# Predictions of a model fitted to DFT for real and hypothetical materials (not first-principles results)

Compound	Symmetry	Theory	Bulk resistivity at room temperature [micro-ohm cm]
Ag2ZnAl	P-3m1	ML-DFT-r2SCAN	6.4
Mn3PdS10TiZr2	R3, #146	ML-DFT-r2SCAN	155